Properties predicted by machine learning (not first-principles results).

| Compound | Space group | Theory | Bandgap calculated with spin–orbit coupling (SOC) [eV] |
|---|---|---|---|
| ScSb | P6₃/mmc, No. 194 | ML-r2SCAN+rVV10 | 0.00 |
| CoAsS₄ | C2/c, No. 15 | ML-hybrid DFT (HSE06) | 1.74 |
| Si₆Te₃P₃Pt₁₃ | C2, No. 5 | ML-hybrid DFT (HSE06) | 0.04 |
| NiSnSb | P2₁/c, No. 14 | ML-hybrid DFT (HSE06) | 0.00 |
| K₃Sr₂Hf₂In₃S₉ | C2/m, No. 12 | ML-r2SCAN+rVV10 | 1.25 |
| C₁₅H₁₀Cl₃HgN₃O | P1̄, No. 2 | ML-r2SCAN+rVV10 | 2.16 |
| S₁₆H₁₁FO₄ | P3m1, No. 156 | ML-hybrid DFT (HSE06) | 3.74 |
| SrMg4Sn2 | P42/mnm | ML-DFT (r2SCAN) | 0.00 |
| TiV2In2IrRh2 | R-3m | ML-hybrid DFT (HSE06) | 0.29 |
| PbTeSe₄ | C2/c, No. 15 | ML-hybrid DFT (HSE06) | 0.58 |
| K₃IBr₂ | Immm, No. 71 | ML-hybrid DFT (HSE06) | 4.81 |
| ZnBr₂·2H₂O | Immm, No. 71 | ML-hybrid DFT (HSE06) | 4.87 |